Neural-network predictions for possibly hypothetical materials

Calculations on gallium ruthenium germanide (GaRuGe) [P4/nmm, tetragonal] with ML-r2SCAN yield a product of resistivity and electron mean free path along the least favourable axis of 20.0 ×10⁻¹⁶ Ω m². With ML-r2SCAN, we obtain for gold magnesium germanide (Au2MgGe) [P-3m1, trigonal] a cohesive energy Ec of 3.28 eV per atom.